At the ML-r2SCAN level, InBiO3 (space group R-3c) (temperature: 300) shows a direction-averaged phonon thermal conductivity of the isotopically pure crystal at 300 K from the Boltzmann transport equation with r2SCAN of 3.4 W/(m·K).
At the ML-HSE06 level, the (0001) surface of NaCaGdF6 (space group P3) (from the bulk band edges) shows an ionization potential (IP) of 9.73 eV.
According to ML-r2SCAN, KTi12Se16 (space group P-1) has a predicted energy band gap of 0.00 eV.
At the ML-r2SCAN level, Sc6Al3Fe4B3 (scandium aluminum iron boride) (space group R-3) shows an electron-phonon resistivity at 300 K of 110 uOhm cm.
At the ML-r2SCAN level, Zr3N (space group C2221) shows a predicted energy band gap of 0.00 eV.
According to ML-r2SCAN, a neutral Ga-site vacancy in Ga2O3 (gallium sesquioxide) (space group R-3c) (Ga-rich regime) has a formation energy of 9.65 eV.
At the ML-r²SCAN+rVV10 level, Ba3V2O8(0001) on top of BiSe2(100) (remark: this method failed a lab check) shows a work of separation of 0.41 J m⁻².
According to ML-r2SCAN, intermetallic CaInGa6 (space group Pmm2) has a predicted energy band gap of 0.00 eV.